Estimated by a model fitted to DFT

With ML-predicted r2SCAN+rVV10, we obtain for an orthorhombic ScSi(001)/B1 ErAs(100) junction a work of separation of 1.31 J/m².
With ML-predicted r2SCAN+rVV10, we obtain for an orthorhombic Ca$_2$Si(001)/tetragonal Zr$_3$GeO$_8$(001) junction a work of separation of 1.61 J/m².